As a reference point, Ti2N2O has an ML-estimated Poisson's ratio σ of 0.32. As a reference point, Sr$_{0.94}$Ca$_{0.06}$Br$_{2}$H$_{12}$O$_{6}$ (space group P321, no. 150) has an ML-estimated lattice constant a of 8.08 Å. As a reference point, Ce$_{2}$Pd$_{2}$Mn has an ML-estimated Debye characteristic temperature of 180 K. As a reference point, MgSi4O9 has an ML-estimated total thermal conductivity of 0.0321 W/(cm K). As a reference point, Li$_{2}$Ga$_{2}$GeSe$_{6}$ has an ML-estimated volume per atom of 24.3 Å³. As a reference point, KMoH$_{3}$O$_{2}$ has an ML-estimated bulk modulus of 27.9 gigapascals. As a reference point, BaTlAgTe2 has an ML-estimated electron affinity χ of 2.32 eV. As a reference point, CaNiO2 has an ML-estimated band-gap energy of 3.08 eV.